Output of a DFT surrogate for known or invented materials

Calculations on Li replacing Mg in AgMg<sub>2</sub>InS<sub>4</sub> [I-42m, #121] with ML-r2SCAN with HSE06 band edges (remark: further charges may be stable) yield a (−/0) level relative to the valence band maximum of 0.70 eV.
Calculations on the Sb vacancy in AgSnSbTe<sub>3</sub> [P2<sub>1</sub>/m, #11] with ML-r2SCAN+rVV10 with HSE06 band edges (remark: further charges may be stable) yield a (−/0) level relative to the valence band maximum of 0.00 eV.
Calculations on the F vacancy in CaWO<sub>3</sub>F<sub>2</sub> [Cmcm, #63] with ML-DD-RSH-CAM (remark: further charges may be stable) yield a (−/0) level relative to the valence band maximum of 7.33 eV.
With ML-r2SCAN with HSE06 band edges, we obtain for O on F's site in SrRuF6 [C2] (remark: further charges may be stable) a (−/0) level relative to the valence band maximum of 2.33 eV.
Calculations on a Sb-on-S antisite in CuGa<sub>2</sub>SbS<sub>2</sub> [I-4m2, #119] with ML-DD-RSH-CAM (remark: further charges may be stable) yield a (−/0) level relative to the valence band maximum of 0.68 eV.
With ML-r2SCAN with HSE06 band edges, we obtain for Li replacing Cd in CdZnS<sub>2</sub> [Pna2<sub>1</sub>, #33] (remark: further charges may be stable) a (−/0) level relative to the valence band maximum of 0.30 eV.
Calculations on Al replacing Zn in RbZn<sub>2</sub>(HPO<sub>4</sub>)(PO<sub>4</sub>) [P-1, #2] with ML-HSE (remark: further charges may be stable) yield a (−/0) level relative to the valence band maximum of 5.47 eV.
With ML-r2SCAN+rVV10 with HSE06 band edges, we obtain for O vacancy in C18H6F6N2O4 [P21/c] (remark: further charges may be stable) a (−/0) level relative to the valence band maximum of 2.73 eV.